Machine-learning estimates, not calculations

formula & functional & work of separation (WoS) [J/m2] \\
\hline
tetragonal FePd(101) with a cubic ScPt3(100) overlayer & surrogate r²SCAN+rVV10 & 3.6 \\